Wherever a method is named below, the value is a machine-learned estimate of what it would give, not a calculation or measurement. Some random noise has been added.

Within the ML-predicted HSE06 approximation, the binding energy (drop in energy from two distant neutral defects to one neutral pair) for Au at an interstitial site adjacent to one Ti atom in an interstitial position in Si takes the value 0.93 eV.
When Pt on the Ge sublattice and Re occupying one Ge site in adjacent positions in the SiGe, ordered as zinc blende (the real alloy is random) lattice (remark: all defects neutral) is treated with ML-predicted HSE06, the binding energy is 0.54 eV.
With the ML-predicted HSE06 functional, the complex binding energy (sum of the two neutral formation energies minus that of the neutral pair) for interstitial Zn adjacent to vanadium on the Ge sublattice in SiGe, ordered as zinc blende (the real alloy is random) works out to about 1.07 eV.
In the case of C at an interstitial site paired with substitutional Be at nearest-neighbour distance in silicon, the neutral-pair binding energy from ML-predicted HSE06 is 2.5 eV.
With ML-predicted HSE06, the incremental interstitial binding energy for a vacant site bordered by one S in substitutional positions in germanium after capturing one Zn atom in an interstitial position (remark: all defects neutral) is 4.22 eV.
If ML-predicted HSE06 is used for interstitial Au added to a cluster of three Sn substituted next to a vacancy in Ge (Fd-3m) (remark: all defects neutral), the resulting interstitial trapping energy is 3.29 eV.
Result for the O interstitial trapped by a cluster of two C substituted next to a vacancy in silicon (remark: all defects neutral), ML-predicted HSE06 level, binding energy of the added interstitial: 2.4 eV.
